# Predictions of a model fitted to DFT (not simulated directly)

- glassy Mg0.71Sc0.26Hf0.03O1.16: ML-r2SCAN+rVV10 (remark: a learned potential made the glass) density 3.51 g/cm³
- X1 oxyorthosilicate-type La2SiO5(100) with a CuPd(110) overlayer: ML-r2SCAN+rVV10 (remark: this method failed a lab check) work of separation 1.12 J/m²
- CdS(000-1)–Zr5Ge3 interface: ML-DFT-r2SCAN interface energy -0.84 J/m²
- glassy Cu18N19W57Zr6: ML-DFT-r2SCAN (remark: a learned potential made the glass; the modulus is about 15% above a fully relaxed glass's) Young's modulus 192 GPa